Approximate values from a learned model for materials that may not exist:

| Crystal | Space group | Method | Plasma frequency [eV] |
|---|---|---|---|
| FeRu₃ | Pm3̄m | ML-r2SCAN | 5.1 |
| Ti₁₂ZnGa₃ | P4/mmm | ML-r2SCAN | 2.5 |
| Zr₃₁TcN₃₂ | Pm3̄m | ML-r2SCAN | 5.4 |
| Fe6Cu3Si4Rh3 | R3m | ML-r2SCAN | 4.0 |